Surrogate-model predictions for materials that may not exist:

compound	case	theory	change of net moment [μB]
defect-spinel Al2S3	neutral S vacancy defect (VS), S-rich	ML-DFT-r2SCAN	0.01